Machine-learning estimates, not calculations

| Crystal | Symmetry | System | Theory | Result |
|---|---|---|---|---|
| alpha-Al2O3 | R-3c | Fe on Al's site next to Fe on Al's site | ML-predicted DFT-HSE06 | association energy (Fe_Al (q = -2) + Fe_Al (q = -1) ⇌ (Fe_Al–Fe_Al) (q = -3), positive = bound) -0.38 eV |
| 4H-SiC | P63mc | Bi on Si's site next to vanadium (V, which isn't a vacancy) on C's site | ML-predicted DFT-HSE06 | association energy (neutral pair from neutral constituents, positive = bound) 1.5 eV |
| gallium(III) nitride | - | As incorporated on the N sublattice complexed with the Fe interstitial (As_N–Fe_i) | surrogate DFT-HSE06 | association energy (As_N (q = 0) + Fe_i (q = +1) ⇌ (As_N–Fe_i) (q = +1), positive = bound) 0.23 eV |
| monoclinic hafnium dioxide | P21/c | Ba incorporated on the Hf sublattice complexed with La incorporated on the Hf sublattice (Ba_Hf–La_Hf) | ML-DFT-HSE06 | association energy (neutral pair from neutral constituents, positive = bound) 0.7 eV |
| wurtzite AlN | P63mc | interstitial Fe next to interstitial Li | ML-predicted DFT-HSE06 | association energy (Fermi energy at the valence band edge, positive = bound) -1.17 eV |